Surrogate-model predictions.

We ran ML-r2SCAN meta-GGA on Ag6Mg2Sr in P4/mmm and found that its modulus of elasticity in shear is 18.5 GPa.
When S vacancy in Tl2CeAcS4 in P2/m (in the growth that favours it most) is calculated with ML-r²SCAN+rVV10 with HSE06 band edges (remark: further charges may be stable), the defect formation energy E^f for a mid-gap Fermi level is 2.62 eV.
When melt-quenched amorphous Al0.47Si0.32La0.21O1.66 is calculated with ML-r2SCAN meta-GGA (remark: a learned potential made the glass), the formation energy per atom is -3.21 eV atom⁻¹.
We ran ML-r2SCAN meta-GGA on BrCs2O2 in C2/m and found that its electron effective mass m* is 9.1 mₑ.
We ran ML-r2SCAN meta-GGA on Ge4Nb6O26W in P21/m and found that its effective hole mass is 5.4 mₑ.
When AlO6PtSr2 in R-3m is calculated with ML-r2SCAN meta-GGA, the bulk elastic modulus is 146 GPa.
We ran ML-GGA-PBEsol on CsCu2F4 in I41/a and found that its estimated energy band gap is 0.00 eV.
We ran an ML model of the study of a defect (r²SCAN, against HSE06's band edges) on Rh at the Ti position in GeO4Ti in Cmmm (remark: further charges may be stable) and found that its E_f(defect) at EF = (EV + EC)/2 for the most favorable chemical potentials is 0.44 eV.
When Cu2K4STe2 in I-42m is calculated with ML-HSE06 hybrid DFT, the estimated energy band gap is 2.31 eV.
We ran ML-r2SCAN meta-GGA on the (010) surface of Cs2TiPbMo2O8(SbO4)2 in P-1 and found that its ionisation energy is 6.02 eV.
When CsNiYS3 in P-1 is calculated with ML-r2SCAN meta-GGA, the estimated energy band gap is 0.80 eV.
When melt-quenched amorphous As10Se81Si9 is calculated with ML-r²SCAN+D3 (remark: a learned potential made the glass), the formation energy per atom is -0.07 eV atom⁻¹.
When the interface of InAs with In0.6875Ga0.3125As0.3125P0.6875, pseudomorphic on InAs(110) is calculated with ML-HSE06 + spin-orbit coupling (remark: this method failed a lab check), the conduction band lineup (In0.6875Ga0.3125As0.3125P0.6875 measured from InAs) is 0.12 eV.
When the (100) facet of GeInSr in Pnma is calculated with an ML model of the study of adsorption in HSE06 (starting from r²SCAN's structures), the ΔE_H* (HSE06) is -0.23 eV.
We ran ML-r²SCAN+rVV10 with HSE06 band edges on an Al(111)/shcherbinaite-type V2O5(001) stack and found that its n-type Schottky barrier height is 0.39 eV.
We ran ML-r2SCAN meta-GGA on Fe5Nb4O18U in P2 and found that its estimated energy band gap is 0.18 eV.
We ran ML-r²SCAN+rVV10 on MoB(001) grown on TiO2(101) [P42/mnm] (remark: this method failed a lab check) and found that its ideal work of separation (W_sep) is 1.98 J/m².
When Cu3Au(111)/TiS3 monolayer is calculated with ML-r²SCAN+rVV10 with HSE06 band edges (remark: this method failed a lab check), the n-type Schottky barrier height is 0.19 eV.
We ran ML-r²SCANh on Gd2CrO6 in P2/c (remark: without LO-TO splitting) and found that its highest phonon wavenumber at q = 0 (without LO–TO splitting) is 935 cm-1.
We ran ML-r²SCAN with HSE06 band edges on the α-FeSi2/GaN(000-1) interface (remark: this method failed a lab check) and found that its n-type Schottky barrier height is -0.17 eV.
We ran ML-r²SCAN with hybrid band edges on the a-B0.8Sc0.2O1.5/SiGe interface (remark: a learned potential made the glass; this method failed a lab check) and found that its conduction band lineup (B0.8Sc0.2O1.5 measured from SiGe) is 3.43 eV.
When Rb2Li2SnTe4 in Fmm2 is calculated with ML-r²SCAN+rVV10, the electron effective mass m* is 0.49 mₑ.
We ran ML-r²SCAN+rVV10 on a learned potential's paths on Cu migration by the interstitial mechanism in Cu2AsGaTe4 in I-42m (charge: 1, path: the easiest) and found that its diffusion barrier is 0.18 eV.
When the (Mn_Mg + Mg_Mn) defect complex in C4Mg3Mn in Immm (charge: 0) is calculated with ML-r2SCAN meta-GGA, the total energy change on exchanging the positions of two nearby atoms is 0.82 eV.